Estimates, from a fitted model

compound | ML-estimated band-gap energy [eV]
PdRb2Te10: 0.71
LiLaSm6Ru6O23: 0.49
YBiSSeO: 0.60
B7Li4Na0.12O14Rb2.88: 6.44
In2Bi3S7I: 1.56
Ag2ZrF2Mo2O6: 1.98
Sr2.25Ba0.75Al2WO9: 3.62
Sr1.6Ca0.4ZrIrO6: 0.81
Zn3W2Sb3S16Ag3: 1.82
Pb2CsF5: 5.23
CoAs0.25P0.75H3O4: 3.68
B0.08Ga0.92N: 3.45
Sr0.95Zn0.05Mg2Al2N4: 3.80
Na3KS2: 2.95
Co0.3Ni0.7H2SO5 (space group C2/c, monoclinic): 4.11
YWO4Cl: 3.91
CdCl6Tl4: 3.61
WCoSrBaO6 (space group Fm-3m, cubic): 2.37
Si0.16Ge0.84: 0.88
As4C4CdHgSe4: 2.01
InNaS2O6: 4.82
OsNiMg2O6: 0.54
InZnLiSe3: 2.56
BaBrCo0.1I0.9: 3.62
Ba0.3Ca0.7Se (space group P63mc): 3.50
PrRbSiSe4: 2.70
LaMg2H7Pt: 1.41
InAg0.875Li0.875Sb5.75Se11: 0.95
Ba3Y2P4S16: 3.39
CuLi4SrP2O9: 3.25
Ag6AsS5Cl: 1.48
Mg2GeSe2S2: 2.53